Machine-learning estimates for known or invented materials (not calculations)

| formula | theory | remark | work of separation [J/m²] |
|---|---|---|---|
| Au(001)/Sn-terminated CaSnO3(010) (orthorhombic perovskite structure) | ML-r2SCAN+rVV10 | this method failed a lab check | 1.25 |
| Pt(001)/TaN-terminated TaN(10−11) (tungsten carbide structure) | ML-r2SCAN+rVV10 | this method failed a lab check | 4.42 |
| Co(0001)/HfC(110) (rock salt structure) | ML-r2SCAN+rVV10 | this method failed a lab check | 4.41 |
| NiAl(110)/LaInO3(001) (orthorhombic perovskite structure) | ML-r2SCAN+rVV10 | this method failed a lab check | 1.85 |
| TiN(001)/LaScO3(100) (orthorhombic perovskite structure) | ML-r2SCAN+rVV10 | this method failed a lab check | 1.30 |
| Cu(111)/SnO2-terminated BaSnO3(001) (cubic perovskite structure) | ML-r2SCAN+rVV10 | this method failed a lab check | 1.56 |
| CoAl(110)/AlF3(11−20) (rhombohedral trifluoride structure) | ML-r2SCAN+rVV10 | this method failed a lab check | 0.31 |
| CuPd(110)/PtSi(111) (MnP structure) | ML-r2SCAN+rVV10 | this method failed a lab check | 3.18 |
| Ni(111)/Al-terminated Ti2AlC(0001) (211 MAX structure) | ML-r2SCAN+rVV10 | this method failed a lab check | 4.23 |
| Li(110)/TiO2(100) (rutile structure) | ML-r2SCAN+rVV10 | this method failed a lab check | 1.78 |
| Sn(100)/Mo2C(111) (ζ-Fe2N structure) | ML-r2SCAN+rVV10 | this method failed a lab check | 2.53 |
| Cu(001) on ZrO2(001) (tetragonal zirconia structure) | ML-r2SCAN+rVV10 | this method failed a lab check | 1.04 |
| Pt(001) on TaN-ended TaN(0001) (ε-TaN structure) | ML-r2SCAN+rVV10 | this method failed a lab check | 2.89 |
| Tl(0001) on SrF2(111) (fluorite structure) | ML-r2SCAN+rVV10 | this method failed a lab check | 0.31 |
| TiN(001)/ScB2(10−11) (aluminium diboride structure) | ML-r2SCAN+rVV10 | this method failed a lab check | 1.85 |
| Fe(110)/RuO2(110) (rutile structure) | ML-r2SCAN+rVV10 | this method failed a lab check | 3.33 |